Rough figures, taken from calculations and perturbed at random

anatase TiO₂, interstitial helium diffusion, net charge 0 by approximate r2SCAN => 3D migration barrier 0.02 eV